Estimated by a model fitted to DFT

Q: What does ML-estimated r2SCAN+rVV10 give for the La$_2$BiO$_2$(101)/TiIr$_3$(100) interface?
A: The work of separation is 2.5 J/m².

Task: estimate the ML-estimated r2SCAN+rVV10 result for the TiRe(100)/In$_2$Si$_2$O$_7$(010) interface (remark: this method failed a lab check: work of separation).
Answer: work of separation 3.1 J/m²

Task: estimate the ML-estimated r2SCAN+rVV10 result for the ScGe$_2$(010)/NbB$_2$(0001) interface.
Answer: work of separation 4.62 J/m²

Q: What does ML-estimated r2SCAN+rVV10 give for the Ag(110)/V$_2$AlC(0001) interface?
A: The work of separation is 2.84 J/m².

Task: estimate the ML-estimated r2SCAN+rVV10 result for the KMnF$_3$(111)/Cu$_2$O(111) interface.
Answer: work of separation 1.13 J/m²

Task: estimate the ML-estimated r2SCAN+rVV10 result for the TiRu(110)/V$_2$GaC(10$\bar{1}$0) interface.
Answer: work of separation 2.9 J/m²

Q: What does ML-estimated r2SCAN+rVV10 give for the Ni$_3$Si(110)/Ag(110) interface?
A: The work of separation is 3.12 J/m².

Task: estimate the ML-estimated r2SCAN+rVV10 result for Pm-3m Ni3Si(110) on Fm-3m TiN(100).
Answer: work of separation 2.8 J/m²

Q: What does ML-estimated r2SCAN+rVV10 give for the Fe$_3$C(010)/NbB(001) interface?
A: The work of separation is 5.24 J/m².

Task: estimate the ML-estimated r2SCAN+rVV10 result for Fm-3m NaBr(100) on Cmce LaOS(201).
Answer: work of separation 0.47 J/m²

Task: estimate the ML-estimated r2SCAN+rVV10 result for Tl(0001) on TiAl-ended Ti3AlC(001) (antiperovskite structure) (remark: this method has passed no lab check, and failed one on pairs that react).
Answer: work of separation 1.62 J/m²

Q: What does ML-estimated r2SCAN+rVV10 give for the TaMoN(001)/TaSi$_2$(10$\bar{1}$1) interface?
A: The work of separation is 1.83 J/m².

Task: estimate the ML-estimated r2SCAN+rVV10 result for R-3c LaCuO3(11-20) on F-43m SiGe(110) (remark: this method failed a lab check: work of separation).
Answer: work of separation 3.64 J/m²

Task: estimate the ML-estimated r2SCAN+rVV10 result for the Co$_2$FeAl(110)/tetragonal BaTiO$_3$(100) interface (remark: this method failed a lab check: work of separation).
Answer: work of separation 1.64 J/m²

Task: estimate the ML-estimated r2SCAN+rVV10 result for I4/mcm Co2B(101) on P63/mmc LiO(0001) (remark: this method failed a lab check: work of separation).
Answer: work of separation 0.87 J/m²

Task: estimate the ML-estimated r2SCAN+rVV10 result for the Pd(001)/Si-ended 312 MAX-structured Ti$_3$SiC$_2$(0001) interface (remark: this method has passed no lab check, and failed one on pairs that react).
Answer: work of separation 5.12 J/m²